These calculated values have been blurred a little, so none is exact.

For the activation energy of diffusion for Re migration by the vacancy mechanism in Al (Fm-3m, fcc, on Al's site, paired with a vacancy of Al) (remark: The lowest form has the vacancy as far from the guest as the definition allows, so they may repel, and be kept together only by the definition), the approximate r2SCAN meta-GGA value is 3.5 eV.
In approximate r2SCAN meta-GGA, the segregation energy (from the interior of Si) associated with Se_Ge or Se_Si at the Si$_{0.75}$Ge$_{0.25}$/Si(110) interface (1.19×10¹⁴ atoms/cm²) (remark: the alloy is an ordered stand-in) is about 0.00 eV.
For the cubic BAs(110)/orthorhombic BiInO$_3$(010) interface, we find the approximate r²SCAN+rVV10 with HSE06 band edges conduction offset (film less substrate) to be about 0.49 eV.
This section concerns migration of the F$_{\mathrm{N}}$–V$_{\mathrm{N}}$ pair in WC-type tantalum nitride (No. 187), whose upper bound on the migration barrier (in all three dimensions) in approximate r2SCAN meta-GGA is 6.02 eV.
Applied to a B$_{\mathrm{Be}}$-B$_{\mathrm{Be}}$ pair in wurtzite beryllium oxide, approximate PBE0 gives the transition level above valence band (-1/-2) as about 8.18 eV.
